{"formula": "Pnnm CuSe₂(010)/R32 Ni₃Se₂(10-11) interface", "xc": "ML-r²SCAN+rVV10", "remark": "this method failed a lab check", "interfacial work of separation [J/m²]": 0.69}
{"formula": "P-3m1 PdTe₂(0001)/F-43m SiGe(110) interface", "xc": "ML-r²SCAN+rVV10", "remark": "this method failed a lab check", "interfacial work of separation [J/m²]": 1.18}
{"formula": "P63/mmc Ti2AlN(0001) on Pmn21 AgCd2GaS4(100)", "xc": "ML-r²SCAN+rVV10", "remark": "this method failed a lab check", "interfacial work of separation [J/m²]": 3.01}
{"formula": "Fm-3m ThN(111)/C2/c Nb₂O₅(001) interface", "xc": "ML-r²SCAN+rVV10", "remark": "this method failed a lab check", "interfacial work of separation [J/m²]": 3.33}
{"formula": "P-3m1 Tm₂O₂S(01-11)/Cmcm InPO₄(011) interface", "xc": "ML-r²SCAN+rVV10", "remark": "this method failed a lab check", "interfacial work of separation [J/m²]": 1.08}
{"formula": "Pnma SnS(100) on I-42d CuInS2(110)", "xc": "ML-r²SCAN+rVV10", "remark": "this method failed a lab check", "interfacial work of separation [J/m²]": 0.43}
{"formula": "Im-3m Nb(100)/R-3m Ca₂PI(10-14) interface", "xc": "ML-r²SCAN+rVV10", "remark": "this method failed a lab check", "interfacial work of separation [J/m²]": 1.33}
{"formula": "Fd-3m Si(111)/I4/mcm Cr₅B₃(001) interface", "xc": "ML-r²SCAN+rVV10", "remark": "this method failed a lab check", "interfacial work of separation [J/m²]": 4.61}
{"formula": "Fm-3m Ag(111) on P63/m Ba4Ta2O9(0001)", "xc": "ML-r²SCAN+rVV10", "remark": "this method failed a lab check", "interfacial work of separation [J/m²]": 0.35}
{"formula": "P-6m2 TaN(10-11)/I4₁/amd ZrSiO₄(110) interface", "xc": "ML-r²SCAN+rVV10", "remark": "this method failed a lab check", "interfacial work of separation [J/m²]": 2.43}
{"formula": "Fm-3m Al(100) on Imma MgB7(001)", "xc": "ML-r²SCAN+rVV10", "remark": "this method failed a lab check", "interfacial work of separation [J/m²]": 2.42}
{"formula": "R-3c InF₃(01-12)/P2₁/c La₂SiO₅(10-1) interface", "xc": "ML-r²SCAN+rVV10", "remark": "this method failed a lab check", "interfacial work of separation [J/m²]": 1.16}
{"formula": "Ia-3 In2O3(110) on R-3c Ga2O3(01-12)", "xc": "ML-r²SCAN+rVV10", "remark": "this method failed a lab check", "interfacial work of separation [J/m²]": 1.97}
{"formula": "P63/mmc Hf(10-10) on P-4m2 HgCdTe2(100) [zincblende (110)], fit 4", "xc": "ML-r²SCAN+rVV10", "remark": "this method failed a lab check", "interfacial work of separation [J/m²]": 2.25}
{"formula": "P4/mcc TaTe₄(110)/P4/mmm BaNb₄O₆(001) interface", "xc": "ML-r²SCAN+rVV10", "remark": "this method failed a lab check", "interfacial work of separation [J/m²]": 0.84}
{"formula": "R-3m RbHoO₂(0001)/P-62m Pt₂Si(11-21) interface", "xc": "ML-r²SCAN+rVV10", "remark": "this method failed a lab check", "interfacial work of separation [J/m²]": 0.59}
{"formula": "P-3m1 CaMg₂N₂(0001)/Pnma GeS(100) interface", "xc": "ML-r²SCAN+rVV10", "remark": "this method failed a lab check", "interfacial work of separation [J/m²]": 0.80}
{"formula": "Pnma MoO₃(100)/Cmc2₁ Si₂N₂O(110) interface", "xc": "ML-r²SCAN+rVV10", "remark": "this method failed a lab check", "interfacial work of separation [J/m²]": 0.81}
{"formula": "P6/mmm YSi₂(10-10)/I-42d CaGeN₂(001) interface", "xc": "ML-r²SCAN+rVV10", "remark": "this method failed a lab check", "interfacial work of separation [J/m²]": 2.34}
{"formula": "Fm-3m PbF₂(111)/R-3c LaAlO₃(10-14) interface", "xc": "ML-r²SCAN+rVV10", "remark": "this method failed a lab check", "interfacial work of separation [J/m²]": 1.48}
{"formula": "P-3m1 CaMg₂N₂(10-11)/Pm-3m LaAlO₃(110) interface", "xc": "ML-r²SCAN+rVV10", "remark": "this method failed a lab check", "interfacial work of separation [J/m²]": 0.93}
{"formula": "R-3m HgIn(01-12)/Pnma SrSnO₃(010) interface", "xc": "ML-r²SCAN+rVV10", "remark": "this method failed a lab check", "interfacial work of separation [J/m²]": 1.17}
{"formula": "Im-3m Mo(100)/P4₂/nmc ZrO₂(101) interface", "xc": "ML-r²SCAN+rVV10", "remark": "this method failed a lab check", "interfacial work of separation [J/m²]": 2.13}
{"formula": "Fm-3m TaN(100)/Fd-3m Y₂Ti₂O₇(110) interface", "xc": "ML-r²SCAN+rVV10", "remark": "this method failed a lab check", "interfacial work of separation [J/m²]": 1.35}